Neural-network predictions for real and hypothetical materials (not simulated directly):

[ML-r²SCAN] P in Ru at 500 K: free energy of segregation to grain boundaries = -1.42 eV
[ML-r²SCAN] germanium in copper at 450 K: free energy of segregation to grain boundaries = -0.40 eV
[ML-r²SCAN] I in hcp Co at 800 K: free energy of segregation to grain boundaries = -1.14 eV
[ML-r²SCAN] K solute in hcp Co at 600 K: free energy of segregation to grain boundaries = -1.75 eV